Predictions of a model fitted to DFT for real and hypothetical materials (not simulated directly).

At the ML-HSE06 level, Cu$_2$NbWO$_6$ (R$\bar{3}$) shows an electronic permittivity of 9.7.

At the ML-r2SCAN level, the a-ZrO$_2$–Lu$_3$Ga interface (remark: a learned potential made the glass; this method failed a lab check) shows an effective work function of 3.58 eV.